ML estimates for possibly hypothetical materials.

formula  space group  system  method  remark  result
orthorhombic ScCo2Ge2  Cmmm  -  ML-r²SCAN  -  intrinsic resistivity at 300 K 19 micro-ohm cm
EuI2  P-3m1  -  ML-HSE  -  high-frequency relative permittivity 3.6
a-W0.65Ti0.35O2.65  -  -  ML-r2SCAN+rVV10  a learned potential made the glass  energy of formation from the elements -2.5 eV per atom
film of Tl(0001) on β-gallia-type Ga2O3(010)  -  -  ML-r2SCAN+rVV10  this method failed a lab check  work of separation 1.0 J/m^2
monoclinic Hf2TiTe4  C2/m  -  ML-r2SCAN+rVV10  -  modulus of rigidity (G) 38 GPa
amorphous Ge25In18Se57  -  -  ML-r²SCAN  a learned potential made the glass  total dielectric constant (electronic + ionic) 18
CdAlSbSr  Pca21  -  ML-r2SCAN+rVV10  -  formation energy -0.5 eV per atom
cubic MnCr2S4  Fd-3m  (111) slab  ML-RPBE  -  hydrogen adsorption energy calculated with the RPBE functional 0.2 eV
monoclinic Fr3Al3Se4S2O24  C2  -  ML-HSE  -  estimated band gap E_g 5.9 eV
Immm Na2PtO2(010) on P2/c InNbO4(010)  -  -  ML-r2SCAN+rVV10  this method failed a lab check  work of separation 1.2 J/m^2
Al3Sb on an a-SiO2 substrate  -  -  ML-r²SCAN  a learned potential made the glass; this method failed a lab check  eWF 4.0 eV
titanite-type CaAlSiO4F  -  sulfur atom occupying a fluorine lattice site (S_F)  ML-HSE  further charges may be stable  (0/-1) thermodynamic transition level above the valence band edge 2.9 eV